Compound & Space group & Functional & Remark & Result \\
\hline
crystalline HfZrN$_{2}$ in contact with ZrO$_{2}$, with 4.5 interfacial O atoms per nm² & - & ML-r2SCAN & a learned potential made the glass; this method failed a lab check & EWF 3.79 eV \\
(100) CaRbI$_{3}$ surface & Pnma, #62 & ML-r2SCAN & - & ionization potential (IP) 6.52 eV \\
Mo(110) coating on corundum-type In$_{2}$O$_{3}$(0001) & - & ML-r2SCAN+rVV10 with HSE06 band edges & - & E$_{c}$ − E$_{F}$ at the interface -0.71 eV \\
TaN(11-20) (P-62m)/PtAs$_{2}$(100) (Pa-3) interface & - & ML-r2SCAN+rVV10 & this method failed a lab check & work of separation W$_{sep}$ 1.22 J m⁻² \\